Machine-learning estimates, not calculations

compound; functional; ideal work of separation (W_sep) [J m-2]
Mo2B(211) (I4/mcm)/V3B4(001) (Immm) stack; estimated r2SCAN+rVV10; 5.16
TbMg(100) (Pm-3m)/LaPt2(100) (Fd-3m) stack; estimated r2SCAN+rVV10; 3.12
TiN(100) (Fm-3m)/Pd3Te2(110) (Cmcm) stack; estimated r2SCAN+rVV10; 1.28
Cu2CdSiTe4(001) (I-42m)/MgO(100) (Fm-3m) stack; estimated r2SCAN+rVV10; 0.51